{"compound": "orthorhombic ordered Sc0.75Ga0.25N", "space_group": "Amm2, #38", "method": "ML-r²SCAN", "net spin moment [μB per atom]": 0.000}
{"compound": "orthorhombic TiTmB4", "space_group": "Pbam, #55", "method": "ML-r²SCAN", "remark": "4f moments left out", "net spin moment [μB per atom]": 0.000}